Surrogate-model predictions

We ran ML-HSE06 on B on Ge's site next to interstitial N in zinc-blende SiGe (F-43m) (an ordered alloy) and found that its pairing energy (B_Ge′ + N_i• ⇌ (B_Ge–N_i)×, energy cost of separating the pair) is 1.05 eV.

When the Na–Cl complex (NaGe–ClO) in α-quartz GeO2 (P3121, No. 152) is calculated with ML-HSE06 (remark: shallow levels aren't counted), the (-/0) level relative to the valence band maximum is 2.53 eV.

When S on O's site next to interstitial F in monoclinic ZrO2 (P21/c) is calculated with ML-predicted HSE06, the pairing energy (S_O•• + F_i′ ⇌ (S_O–F_i)•, energy cost of separating the pair) is 1.8 eV.

We ran estimated HSE06 on the Be–Hf complex (Be_i–Hf_Si) in alpha-quartz SiO2 (P3221, No. 154) and found that its pairing energy (Hf_Si× + Be_i•• ⇌ (Hf_Si–Be_i)••, energy cost of separating the pair) is 0.35 eV.

We ran ML-HSE06 on the Ti–Be complex (Ti_i–Be_i) in rutile TiO2 (P42/mnm, No. 136) and found that its pairing energy (EF = Ev + Eg/2, energy cost of separating the pair) is -0.08 eV.

We ran ML-estimated HSE06 on interstitial N (N_i) diffusion in YF3 (Pnma, No. 62) (orthorhombic, 1- charge state) and found that its migration barrier is 0.83 eV.

We ran ML-predicted HSE06 on the O–H complex (O_i–H_i) in zinc blende GaAs (F-43m, No. 216) (remark: shallow levels aren't counted) and found that its (-/+) level relative to the valence band maximum is 1 eV.

When the Na–N complex (NaIn–NP) in zinc blende InP (F-43m, No. 216) is calculated with estimated HSE06 (remark: shallow levels aren't counted), the (-/0) level relative to the valence band maximum is 0.23 eV.

We ran ML-predicted HSE06 on the Pd–C complex (PdSi–CSi) in diamond cubic Si (Fd-3m, No. 227) (remark: shallow levels aren't counted) and found that its (-/0) level relative to the valence band maximum is 0.95 eV.

We ran ML-predicted r2SCAN on Nb migration by the vacancy mechanism in La2O3 (P-3m1) (hexagonal, on La's site, paired with a vacancy of La, charge -1) and found that its migration barrier is 2.11 eV.

When Ti on the B site neighboring Zn on the B site in c-boron nitride is calculated with ML-predicted HSE06, the pairing energy (Ti_B′ + Zn_B′ ⇌ (Ti_B–Zn_B)′′, energy cost of separating the pair) is -0.37 eV.

We ran estimated HSE06 on Nb on Cd's site next to interstitial Cl in zinc-blende CdTe (F-43m) and found that its pairing energy (n-type limit, EF = Ec, energy cost of separating the pair) is 0.45 eV.